Machine-learning estimates, not calculations

Task: estimate the estimated HSE06 result for the first-neighbour pair formed by substitutional I on the O site and Mg on the Hf sublattice in Hf0.5Zr0.5O2 in hafnia's polar orthorhombic form, with Hf and Zr in alternate (001) planes.
Answer: binding energy (positive if they attract) (I_O(-1) + Mg_Hf(-2) → I_O–Mg_Hf(-3)) 0.57 eV